Values estimated by a neural network for real and hypothetical materials:

| crystal | symmetry | method | remark | result |
|---|---|---|---|---|
| interface of PbTiO3 with KNb0.75Sb0.25O3 grown on SrTiO3(001) | - | an ML model of a dielectric-dependent hybrid+SOC | this method failed a lab check | VBO (PbTiO3 relative to KNb0.75Sb0.25O3) 1.41 eV |
| solid solution of palladium in titanium at a temperature of 650 K | - | ML-DFT-r2SCAN | - | grain boundary segregation free energy -0.32 eV |
| MgBe2GeS4 | C2, No. 5 | ML-DFT-r2SCAN | - | bulk modulus K 66 GPa |
| ZnInAsS | R3m | ML-DFT-r2SCAN | - | high-frequency dielectric constant 8.4 |
| C15H11MnN12 | P-1, No. 2 | ML-DFT-HSE06 | - | predicted band gap E_g 2.64 eV |
| BaBiCuTe2S | Cmcm | ML-DFT-HSE06 | - | high-frequency dielectric constant 11.1 |
| Mg4MoRh5(110) surface | P4/mmm, No. 123 | ML-RPBE | - | CH3 adsorption energy (RPBE) 0.48 eV |
| β-Al0.25In0.25Ga1.5O3/β-Al0.75Ga1.25O3 on β-Al2O3(−201) | - | an ML model of a dielectric-dependent hybrid+SOC | this method failed a lab check | CBO (β-Al0.75Ga1.25O3 relative to β-Al0.25In0.25Ga1.5O3) 0.61 eV |
| RbYTeS3 | P21/m, No. 11 | ML-r²SCAN+rVV10 | - | average electron effective mass 0.47 m₀ |
| amorphous 64Al2O3-36Ta2O5 (mol%) | - | ML-r²SCAN with HSE06's shift | a learned potential made the glass; this method failed a lab check | predicted optical band gap E_g from the Tauc plot 4.96 eV |
| RbSrNbS4 | P21/m, No. 11 | ML-DFT-HSE06 | - | predicted band gap E_g 3.14 eV |
| NaZnPSe4 | I-4, No. 82 | ML-DFT-r2SCAN | - | bulk modulus K 21.9 GPa |
| NbSn2 on Si(111) | - | ML-DFT-r2SCAN | - | γ_int 0.92 J m⁻² |
| ZnScEuO4 | Imma, No. 74 | ML-DFT-r2SCAN | without LO-TO splitting | maximum zone-center phonon frequency (no LO-TO splitting) 618 cm-1 |
| Hf(0001)/half-Heusler ErPtSb(100) | - | ML-r²SCAN+rVV10 | this method failed a lab check | W_sep 2.87 J m⁻² |
| Ta2Cu2Sn | Cmmm, No. 65 | ML-DFT-r2SCAN | - | modulus of elasticity in shear 68 GPa |